| Compound | Method | γ_int [J m⁻²] |
|---|---|---|
| film of K on β-Ga₂O₃(001) | ML-r²SCAN | -0.79 |
| film of Pd₂Ge on ZnO(0001) | ML-r²SCAN | 1.43 |
| film of Hf₅Si₃ on Si(100), with interfacial Mo | ML-r²SCAN | 0.85 |
| film of AuCu on GaN(0001) | ML-r²SCAN | 1.37 |
| film of YCu₂ on Si(110), with interfacial Se | ML-r²SCAN | -0.48 |
| film of TiN on GaP(100) | ML-r²SCAN | 1.78 |
| film of NiP on InAlP₂(001) | ML-r²SCAN | 1.12 |
| film of Fe₃Pt on SiGe(110) | ML-r²SCAN | 1.27 |
| film of YCu₅ on InP(100) | ML-r²SCAN | -0.13 |
| film of Hf₂Si on ZnS(001) | ML-r²SCAN | 0.21 |
| TiSi2 on AlGaSb2(001) | ML-r²SCAN | 1.26 |
| film of ScPd₂Ga on β-Ga₂O₃(100) | ML-r²SCAN | -1.73 |
| film of VZn₃ on GaN(0001̄) | ML-r²SCAN | 1.27 |
| film of ScRh on β-Ga₂O₃(100) | ML-r²SCAN | -2.76 |
| film of RhTe₂ on c-BN(001) | ML-r²SCAN | 4.50 |
| VPd3 on InGaAs2(001) | ML-r²SCAN | 0.30 |